# Learned estimates of DFT results for real and hypothetical materials (not simulated directly)

Task: estimate the ML-r2SCANh result for OsBaTeO6 in P312, #149.
Answer: ion-clamped dielectric constant 4.03

Task: estimate the ML-DFT-r2SCAN result for GaP3N6 in P2_1/c, #14.
Answer: electronic part of the relative permittivity at the r²SCAN level 4.53

Task: estimate the ML-DFT-HSE06 result for AgRuTe2O8 in C2/m, #12.
Answer: ion-clamped dielectric constant 5.05

Task: estimate the ML-DFT-r2SCAN result for calcium palladium oxide (Ca4PdO6) in R-3c, #167.
Answer: ion-clamped dielectric constant 4.72

Task: estimate the ML-DFT-r2SCAN result for langbeinite-type W3Mg2Cs2O12.
Answer: ion-clamped dielectric constant 2.79

Q: What does ML-DFT-HSE06 give for Ga2ZnP2S in Cmc2_1, #36?
A: The ion-clamped dielectric constant is 7.56.

Task: estimate the ML-DFT-r2SCAN result for lanthanum titanium oxide (La4Ti3O12) in P1, #1.
Answer: electronic part of the relative permittivity at the r²SCAN level 5.08

Task: estimate the ML-DFT-HSE06 result for Sb2Si2O7 in Fdd2, #43.
Answer: ion-clamped dielectric constant 3.13

Task: estimate the ML-DFT-r2SCAN result for BaLiBS3 in P2_1/c, #14.
Answer: electronic part of the relative permittivity at the r²SCAN level 4.33

Task: estimate the ML-DFT-HSE06 result for thallium scandium sulfide (TlSc3S5) in C2/c, #15.
Answer: ion-clamped dielectric constant 6.65

Q: What does ML-DFT-HSE06 give for sodium tin phosphide (Na4SnP10) in R3m, #160?
A: The ion-clamped dielectric constant is 7.01.

Task: estimate the ML-r2SCAN and HSE06 result for gadolinium hafnium oxide (Gd2Hf2O7) in Cmc2_1, #36.
Answer: ion-clamped dielectric constant 3.99